PdPt on an amorphous ZrO₂ substrate, with 7 interfacial O atoms per nm²
functional: ML-DFT-r2SCAN
remark: a learned potential made the glass
unrelaxed work of separation: 1.99 J/m²

amorphous Sb66Ti21Al13 oxide
functional: ML-DFT-r2SCAN
remark: a learned potential made the glass
estimated gap with tail states: 2.68 eV